# Approximate values from a learned model

Al₆Zn₈Fe₃Lu₂ [R3̄m, rhombohedral] by ML-r²SCAN → electrical resistivity at 300 K 51 μΩ·cm
C7H14INaO6 [P21] by ML-DD-RSH-CAM with spin-orbit coupling → predicted band-gap energy 8.13 eV
Zn₂₄Y₃₂Se₇S [Pmm2, orthorhombic] by ML-r²SCAN → incompressibility 68 GPa
ordered Ge₀.₄₃₇₅Si₀.₅₆₂₅ [Pm, monoclinic], substitutional aluminum impurity at the germanium site by ML-DD-RSH-CAM (remark: further charges may be stable) → ε(1−/0) − Ev 0.00 eV
Zr₃Si₂ on CdZnTe₂ (001) by ML-r2SCAN with HSE06 band edges (remark: this method failed a lab check) → n-type barrier height 0.75 eV
BaCdMg₂O₄ [I4̄2m, tetragonal], (110) slab by ML-r²SCAN → surface energy 0.95 J/m²
Sn₃Ca₂H₅O₅F₅ [P1, triclinic] by ML-r2SCAN+rVV10 → rigidity modulus 15.4 GPa
a-Y₀.₄₃Al₀.₃₁Si₀.₂₆O₁.₁₂₆N₀.₃₃₆ by an ML model of a learned potential → specific mass 4.00 g/cm^3
BiAl₂Sc₅ [I4/mcm, tetragonal] by ML-r²SCAN → plasma frequency 1.89 eV
Sn₄In₄Si₄AsP₃ [Cm, monoclinic] by ML-r2SCAN+rVV10 → incompressibility 66 GPa
Hf₁₀YCaSi₄C₉ [C2, monoclinic] by ML-r²SCAN → plasma frequency 2.66 eV
YLuO₂F₂ [R3m, rhombohedral] by ML-r²SCAN → rigidity modulus 70 GPa